Learned estimates of DFT results for real and hypothetical materials (not first-principles results)

When β-Al0.75In0.25GaO3/β-Al0.5In0.5GaO3 on β-Al0.25In0.25Ga1.5O3(−201) is calculated with an ML model of a dielectric-dependent hybrid + spin-orbit coupling (remark: this method failed a lab check), the valence band offset E_v(β-Al0.75In0.25GaO3) − E_v(β-Al0.5In0.5GaO3) is -0.3 eV. When BaSn0.25Ti0.75O3/Ba0.5Sr0.5TiO3 on AgNbO3(001) is calculated with an ML model of a dielectric-dependent hybrid + spin-orbit coupling (remark: this method failed a lab check), the valence band offset E_v(BaSn0.25Ti0.75O3) − E_v(Ba0.5Sr0.5TiO3) is -0.3 eV. When the β-Ga0.75Al1.25O3/β-Ga2O3 heterojunction grown on β-Al0.75In0.25GaO3(001) is calculated with an ML model of a dielectric-dependent hybrid + spin-orbit coupling (remark: this method failed a lab check), the valence band offset E_v(β-Al1.25Ga0.75O3) − E_v(β-Ga2O3) is -0.2 eV. We ran an ML model of a dielectric-dependent hybrid + spin-orbit coupling on the BaTi0.5Zr0.5O3/LaScO3 heterojunction grown on K0.5Ag0.5SbO3(001) (remark: this method failed a lab check) and found that its valence band offset E_v(BaZr0.5Ti0.5O3) − E_v(LaScO3) is -0.1 eV. We ran an ML model of a dielectric-dependent hybrid + spin-orbit coupling on the PbTi0.25Zr0.75O3/KTaO3 heterojunction grown on PbGeO3(001) (remark: this method failed a lab check) and found that its valence band offset E_v(PbZr0.75Ti0.25O3) − E_v(KTaO3) is 1.3 eV. We ran an ML model of a dielectric-dependent hybrid + spin-orbit coupling on the PbSnO3/NaSb0.5Ta0.5O3 heterojunction grown on KNbO3(001) (remark: this method failed a lab check) and found that its valence band offset E_v(PbSnO3) − E_v(NaTa0.5Sb0.5O3) is 0.9 eV. We ran an ML model of a dielectric-dependent hybrid + spin-orbit coupling on the SrSn0.25Zr0.75O3/KNbO3 heterojunction grown on Sr0.5Pb0.5SnO3(001) (remark: this method failed a lab check) and found that its valence band offset E_v(SrZr0.75Sn0.25O3) − E_v(KNbO3) is -0.7 eV. When the Pb0.5Sr0.5TiO3/Sr0.5Ba0.5TiO3 heterojunction grown on SrTiO3(001) is calculated with an ML model of a dielectric-dependent hybrid + spin-orbit coupling (remark: this method failed a lab check), the valence band offset E_v(Sr0.5Pb0.5TiO3) − E_v(Ba0.5Sr0.5TiO3) is 0.8 eV. We ran an ML model of a dielectric-dependent hybrid + spin-orbit coupling on the Bi0.5La0.5ScO3/LaScO3 heterojunction grown on GdScO3(001) (remark: this method failed a lab check) and found that its valence band offset E_v(La0.5Bi0.5ScO3) − E_v(LaScO3) is 0.8 eV. We ran an ML model of a dielectric-dependent hybrid + spin-orbit coupling on the Ag0.5K0.5TaO3/Sr0.5Pb0.5Zr0.25Sn0.75O3 heterojunction grown on SrTiO3(001) (remark: this method failed a lab check) and found that its valence band offset E_v(K0.5Ag0.5TaO3) − E_v(Sr0.5Pb0.5Zr0.25Sn0.75O3) is -0.4 eV. We ran an ML model of a dielectric-dependent hybrid + spin-orbit coupling on the β-Al0.25In0.5Ga1.25O3/β-Ga1.75Al0.25O3 heterojunction grown on β-Al0.75In0.5Ga0.75O3(−201) (remark: this method failed a lab check) and found that its valence band offset E_v(β-Al0.25In0.5Ga1.25O3) − E_v(β-Al0.25Ga1.75O3) is 0.3 eV. When the Ba0.5Pb0.5Ti0.75Ge0.25O3/LaSc0.5Al0.5O3 heterojunction grown on BiScO3(001) is calculated with an ML model of a dielectric-dependent hybrid + spin-orbit coupling (remark: this method failed a lab check), the valence band offset E_v(Ba0.5Pb0.5Ti0.75Ge0.25O3) − E_v(LaAl0.5Sc0.5O3) is 0.7 eV. When Sr0.5Pb0.5Zr0.75Hf0.25O3/KTaO3 on YInO3(001) is calculated with an ML model of a dielectric-dependent hybrid + spin-orbit coupling (remark: this method failed a lab check), the valence band offset E_v(Sr0.5Pb0.5Zr0.75Hf0.25O3) − E_v(KTaO3) is 0.9 eV. When the CaHfO3/AgSbO3 heterojunction grown on SrTiO3(001) is calculated with an ML model of a dielectric-dependent hybrid + spin-orbit coupling (remark: this method failed a lab check), the valence band offset E_v(CaHfO3) − E_v(AgSbO3) is -0.9 eV. When the Ca0.5Ba0.5ZrO3/Sr0.5Ba0.5HfO3 heterojunction grown on PbSnO3(001) is calculated with an ML model of a dielectric-dependent hybrid + spin-orbit coupling (remark: this method failed a lab check), the valence band offset E_v(Ba0.5Ca0.5ZrO3) − E_v(Ba0.5Sr0.5HfO3) is 0.0 eV. We ran an ML model of a dielectric-dependent hybrid + spin-orbit coupling on the PbTi0.5Sn0.5O3/SrSnO3 heterojunction grown on SrTiO3(001) (remark: this method failed a lab check) and found that its valence band offset E_v(PbSn0.5Ti0.5O3) − E_v(SrSnO3) is 1.6 eV. When NaNbO3/LaAl0.25Ga0.75O3 on LaAlO3(001) is calculated with an ML model of a dielectric-dependent hybrid + spin-orbit coupling (remark: this method failed a lab check), the valence band offset E_v(NaNbO3) − E_v(LaAl0.25Ga0.75O3) is -0.2 eV. When the Na0.5K0.5TaO3/Ca0.5Sr0.5TiO3 heterojunction grown on SrTiO3(001) is calculated with an ML model of a dielectric-dependent hybrid + spin-orbit coupling (remark: this method failed a lab check), the valence band offset E_v(K0.5Na0.5TaO3) − E_v(Sr0.5Ca0.5TiO3) is -0.4 eV. We ran an ML model of a dielectric-dependent hybrid + spin-orbit coupling on SrSn0.5Ti0.5O3/KSbO3 on NaSbO3(001) (remark: this method failed a lab check) and found that its valence band offset E_v(SrSn0.5Ti0.5O3) − E_v(KSbO3) is 0.3 eV. We ran an ML model of a dielectric-dependent hybrid + spin-orbit coupling on the LaScO3/PbSnO3 heterojunction grown on KTaO3(001) (remark: this method failed a lab check) and found that its valence band offset E_v(LaScO3) − E_v(PbSnO3) is -0.5 eV. We ran an ML model of a dielectric-dependent hybrid + spin-orbit coupling on the PbGeO3/BaGe0.5Ti0.5O3 heterojunction grown on SrSnO3(001) (remark: this method failed a lab check) and found that its valence band offset E_v(PbGeO3) − E_v(BaTi0.5Ge0.5O3) is 0.6 eV. We ran an ML model of a dielectric-dependent hybrid + spin-orbit coupling on the La0.5Bi0.5Ga0.75Sc0.25O3/CaSnO3 heterojunction grown on NdScO3(001) (remark: this method failed a lab check) and found that its valence band offset E_v(La0.5Bi0.5Ga0.75Sc0.25O3) − E_v(CaSnO3) is 1.4 eV. When the CaHfO3/La0.5Bi0.5Al0.25Ga0.75O3 heterojunction grown on CaTiO3(001) is calculated with an ML model of a dielectric-dependent hybrid + spin-orbit coupling (remark: this method failed a lab check), the valence band offset E_v(CaHfO3) − E_v(La0.5Bi0.5Al0.25Ga0.75O3) is -1.0 eV. We ran an ML model of a dielectric-dependent hybrid + spin-orbit coupling on the LaSc0.25Ga0.75O3/AgSb0.75Nb0.25O3 heterojunction grown on NdGaO3(001) (remark: this method failed a lab check) and found that its valence band offset E_v(LaGa0.75Sc0.25O3) − E_v(AgNb0.25Sb0.75O3) is -0.7 eV. We ran an ML model of a dielectric-dependent hybrid + spin-orbit coupling on the PbTiO3/LaScO3 heterojunction grown on KTaO3(001) (remark: this method failed a lab check) and found that its valence band offset E_v(PbTiO3) − E_v(LaScO3) is 1.0 eV. We ran an ML model of a dielectric-dependent hybrid + spin-orbit coupling on the Y0.5La0.5GaO3/Ca0.5Pb0.5Sn0.75Ge0.25O3 heterojunction grown on BiAlO3(001) (remark: this method failed a lab check) and found that its valence band offset E_v(La0.5Y0.5GaO3) − E_v(Ca0.5Pb0.5Sn0.75Ge0.25O3) is -1.1 eV. When the Y0.5La0.5InO3/AgTaO3 heterojunction grown on LaInO3(001) is calculated with an ML model of a dielectric-dependent hybrid + spin-orbit coupling (remark: this method failed a lab check), the valence band offset E_v(La0.5Y0.5InO3) − E_v(AgTaO3) is -0.5 eV. When the β-Al0.75In0.5Ga0.75O3/β-Ga2O3 heterojunction grown on β-Al0.5In0.5GaO3(010) is calculated with an ML model of a dielectric-dependent hybrid + spin-orbit coupling (remark: this method failed a lab check), the valence band offset E_v(β-Al0.75In0.5Ga0.75O3) − E_v(β-Ga2O3) is 0.0 eV. When SrSnO3/BaHf0.75Sn0.25O3 on PbHfO3(001) is calculated with an ML model of a dielectric-dependent hybrid + spin-orbit coupling (remark: this method failed a lab check), the valence band offset E_v(SrSnO3) − E_v(BaHf0.75Sn0.25O3) is -0.1 eV. When the Pb0.5Ca0.5HfO3/BaSnO3 heterojunction grown on Ca0.5Pb0.5Zr0.5Sn0.5O3(001) is calculated with an ML model of a dielectric-dependent hybrid + spin-orbit coupling (remark: this method failed a lab check), the valence band offset E_v(Ca0.5Pb0.5HfO3) − E_v(BaSnO3) is 1.6 eV. We ran an ML model of a dielectric-dependent hybrid + spin-orbit coupling on the BaSnO3/BiYO3 heterojunction grown on Ba0.5Pb0.5SnO3(001) (remark: this method failed a lab check) and found that its valence band offset E_v(BaSnO3) − E_v(BiYO3) is -1.5 eV. We ran an ML model of a dielectric-dependent hybrid + spin-orbit coupling on the BaZrO3/KSb0.5Nb0.5O3 heterojunction grown on CaZrO3(001) (remark: this method failed a lab check) and found that its valence band offset E_v(BaZrO3) − E_v(KNb0.5Sb0.5O3) is 0.1 eV.